Machine-learning estimates, not calculations

Calculations on P63/mmc Lu(10-11) on Pm-3m TbZn(110) with surrogate r²SCAN+rVV10 yield a W_sep of 2.4 J/m2. With surrogate r²SCAN+rVV10, we obtain for Pm-3m TiRu(110) on P213 RhSi(110) a W_sep of 3.9 J/m2. With surrogate r²SCAN+rVV10, we obtain for the Pt3Si(11-1)/hexagonal La(0001) interface a W_sep of 3.8 J/m2. With surrogate r²SCAN+rVV10, we obtain for the TiO(20-1)/KN3(001) interface (remark: this method failed a lab check: work of separation) a W_sep of 1.1 J/m2. With surrogate r²SCAN+rVV10, we obtain for P63/mmc ZrNi3(0001) on P63/mmc WS2(0001) (remark: this method failed a lab check: work of separation) a W_sep of 1.7 J/m2. With surrogate r²SCAN+rVV10, we obtain for Pm-3m AuZn(100) on P4/nmm BaHCl(001) (remark: this method failed a lab check: work of separation) a W_sep of 0.5 J/m2. Calculations on Ni(001)/WB(112) (α-MoB type) with surrogate r²SCAN+rVV10 (remark: this method has passed no lab check, and failed one on pairs that react) yield a W_sep of 4.7 J/m2. Calculations on the NbB2(0001)/Pt2Si3(0001) interface with surrogate r²SCAN+rVV10 yield a W_sep of 4.4 J/m2. With surrogate r²SCAN+rVV10, we obtain for the AuSn(0001)/Sm2O2S(0001) interface (remark: this method failed a lab check: work of separation) a W_sep of 0.8 J/m2. With surrogate r²SCAN+rVV10, we obtain for the YSF(10-10)/cubic CdS(100) interface a W_sep of 0.4 J/m2. Calculations on the CuTe(001)/PdCoO2(0001) interface with surrogate r²SCAN+rVV10 yield a W_sep of 2.4 J/m2. With surrogate r²SCAN+rVV10, we obtain for K(110)/BaO-terminated BaZrO3(001) (cubic perovskite type) (remark: this method failed a lab check: a work of adhesion's change between two substrates) a W_sep of 0.3 J/m2.